Output of a DFT surrogate (not first-principles results).

[ML-r2SCAN+rVV10 with HSE06 band edges] hafnium(0001) on top of X2 oxyorthosilicate-structured yttrium orthosilicate (001): electron injection barrier = 2.18 eV